1. MgCdSe2 (Pmc21), Mn on Mg's site, in the growth that favours it most: ML-r2SCAN+rVV10 with HSE06 band edges (remark: further charges may be stable) defect formation energy E^f for a mid-gap Fermi level -0.1 eV
2. Co3MoRh (P21/m): ML-r²SCAN estimated electronic band gap 0.0 eV
3. KLaMo2O8 (C2/m), at a temperature of 300 K: ML-r²SCAN κ_lat without phonon-isotope scattering 1.6 W/(m·K)
4. AlGeLiO4 (R3): ML-r²SCAN bulk elastic modulus 95 GPa
5. LiBaScSe3 (Cmcm): ML-HSE06 estimated electronic band gap 2.0 eV
6. Pb2SCl2 (P-3m1): ML-r2SCAN+D4 shear modulus 12 GPa
7. In0.5Al0.125Ga0.375As/AlAs0.4375Sb0.5625 heterojunction, (110) orientation, at the in-plane lattice constant of AlAs0.25Sb0.75: ML-HSE06 with spin–orbit coupling (remark: this method failed a lab check) CBO (second layer relative to the first layer) 1.1 eV
8. AsTa2 (Pnnm): ML-r²SCAN bulk elastic modulus 210 GPa